Estimates for ideal, clean interfaces

cubic ScAl$_{3}$(111) covered by TaN(10$\bar{1}$0) (P$\bar{6}$2m) by surrogate r²SCAN+rVV10 -> interfacial work of separation 4.21 J m⁻²
cubic Li$_{2}$AgSb(110) covered by cubic PbTe(100) by surrogate r²SCAN+rVV10 -> interfacial work of separation 0.69 J m⁻²
Pm-3m PaIr3(111) on Fm-3m BaF2(111) by surrogate r²SCAN+rVV10 (remark: this method failed a lab check: work of separation) -> interfacial work of separation 0.93 J m⁻²
P-6m2 WC(10-10) on P42/nmc HgI2(001) by surrogate r²SCAN+rVV10 (remark: this method failed a lab check: work of separation) -> interfacial work of separation 0.42 J m⁻²